# Surrogate-model predictions for materials that may not exist (not first-principles results)

[ML-r2SCAN] orthorhombic Al8Zn3Ca3 [Immm]: solar absorptance at zero transmittance = 34 %
[ML-r2SCAN] tetragonal GaAg2SrSe4 [I-4]: solar absorptance at zero transmittance = 77 %
[ML-r2SCAN] SrCa3Sb4 [P-62m]: solar absorptance at zero transmittance = 62 %
[ML-r2SCAN] tetragonal Ir2TiLaSi [I-4m2]: solar absorptance at zero transmittance = 47 %